Surrogate-model predictions

According to surrogate r2SCAN+rVV10, SiC(110) (F-43m) on Mg2NF(001) (I4_1/amd) has a separation work of 2.17 J/m².
According to surrogate r2SCAN+rVV10, ScAl3(100) (Pm-3m) on CaTe(100) (Fm-3m) (remark: this method failed a lab check: work of separation) has a separation work of 0.52 J/m².
According to surrogate r2SCAN+rVV10, a Cu3Au(111)/TaB(101) stack (remark: this method has passed no lab check, and failed one on pairs that react) has an ideal work of separation (W_sep) of 3.47 J/m².
At the surrogate r2SCAN+rVV10 level, a Ba(110)/Li-terminated LiAlO2(101) stack (remark: this method failed a lab check: a work of adhesion's change between two substrates) shows an ideal work of separation (W_sep) of 0.57 J/m².